Surrogate-model predictions for possibly hypothetical materials

crystal & space group & case & functional & remark & result \\
\hline
La$_{3}$S$_{6}$Sc & Pnnm & - & ML-r2SCAN+rVV10 & - & estimated band gap E$_{g}$ 0.92 eV \\
LaO$_{4}$RbTi & P4/nmm & - & ML-GW (G0W0@r2SCAN) & - & estimated band gap E$_{g}$ 4.60 eV \\
In$_{4}$O$_{9}$Ru$_{2}$ & P321 & - & ML-r2SCAN and HSE06 & - & high-frequency relative permittivity 5.55 \\
Co$_{3}$Os gate on Al$_{2}$O$_{3}$ & - & - & ML-DFT-r2SCAN & a learned potential made the glass; this method failed a lab check & effective work function 4.46 eV \\
SrSnO3/PbTi0.5Ge0.5O3 on PrScO3(001) & - & - & an ML model of a dielectric-dependent hybrid + SOC & this method failed a lab check & conduction band discontinuity ΔE$_{c}$ (positive if higher in the second layer) 0.26 eV \\
CaO$_{6}$SnTi$_{2}$ & Pmn2$_{1}$ & O-site N (N$_{\mathrm{O}}$) & ML-r2SCAN with HSE06 band edges & further charges may be stable & (0/-1) charge transition level above the VBM 0.42 eV \\
cubic AlAs(110) on α-SrTa$_{2}$O$_{6}$(100) & - & - & ML-r2SCAN+rVV10 with HSE06 band edges & - & valence band discontinuity ΔE$_{v}$ (positive if higher in the film) 4.37 eV \\
Pd$_{3}$B/ZnTe(001) & - & - & ML-r2SCAN with HSE06 band edges & this method failed a lab check & n-SBH 1.26 eV \\
Cl$_{29}$Sb$_{5}$Tl$_{6}$Zn$_{2}$ & P1 & - & ML-r2SCAN+rVV10 & - & hole eff. mass 5.6 m₀ \\
ordered SrSn$_{0.5}$Ge$_{0.5}$(110) surface & P2$_{1}$/m & - & ML-DFT-r2SCAN & - & electron work function 2.29 eV \\
Ti$_{3}$Pt/InGaAs$_{2}$(001) & - & - & ML-DFT-r2SCAN & - & γ$_{int}$ -0.01 J/m^2 \\
wurtzite-stannite Cu$_{2}$MgSe$_{4}$Si & - & Mg-site Li (Li$_{\mathrm{Mg}}$) & ML-DFT-HSE06 & further charges may be stable & (0/-1) charge transition level above the VBM 0.08 eV \\
P$_{4}$Sb$_{2}$Zn$_{3}$ & R$\bar{3}$m & - & ML-r2SCAN+rVV10 & - & bulk modulus 59 GPa \\
At$_{2}$CSr & R$\bar{3}$m & - & ML-DFT-HSE06 & - & estimated band gap E$_{g}$ 2.97 eV \\
Ca3HfTi5Cd3N12 & C2/m & Ti on Hf's site, in the growth that favours it most & ML-r2SCAN with HSE06 band edges & further charges may be stable & formation energy for E$_{F}$ in the middle of the band gap 0.27 eV \\
Cu$_{5}$PtSn$_{5}$Ta$_{6}$ & I$\bar{4}$m2 & - & ML-DFT-r2SCAN & - & G 68 GPa \\
ordered Ba$_{1.5}$Sr$_{1.5}$BH$_{3}$O$_{6}$ & P2$_{1}$2$_{1}$2$_{1}$ & - & ML-DFT-HSE06 & - & estimated band gap E$_{g}$ 5.94 eV \\
junction between Ge$_{0.78125}$Si$_{0.21875}$ and GaAs$_{0.3125}$P$_{0.4375}$Sb$_{0.25}$, strained to Ge (001) & - & - & ML-HSE06 + SOC & this method failed a lab check & conduction band discontinuity ΔE$_{c}$ (positive if higher in the second layer) 0.24 eV \\
crystalline RuHf gate on Al$_{2}$O$_{3}$, interfacial oxygen 7 nm⁻² & - & - & ML-DFT-r2SCAN & a learned potential made the glass; this method failed a lab check & effective work function 4.12 eV \\
amorphous Si33As17S50 & - & - & ML-DFT-r2SCAN & a learned potential made the glass & static dielectric constant ε$_{0}$ 6.03 \\
Cu$_{7}$Ge & P2$_{1}$/m & - & ML-DFT-r2SCAN & - & formation energy 0.02 eV/atom \\
film of Tl(0001) on rock salt-type TiC(110) & - & - & ML-r2SCAN+rVV10 & this method failed a lab check & W$_{sep}$ 1.89 J/m^2 \\
monoclinic SrAl$_{4}$O$_{7}$(001)/cubic Cu$_{3}$NbS$_{4}$(110), lattice match 2 & - & - & ML-r2SCAN+rVV10 & this method failed a lab check & W$_{sep}$ 1.02 J/m^2 \\
ordered Cd$_{0.75}$Zn$_{0.25}$P$_{2}$ & P2$_{1}$ & Cd-on-Zn antisite defect (Cd$_{\mathrm{Zn}}$) & ML-r2SCAN with HSE06 band edges & further charges may be stable & (0/-1) charge transition level above the VBM 2.01 eV \\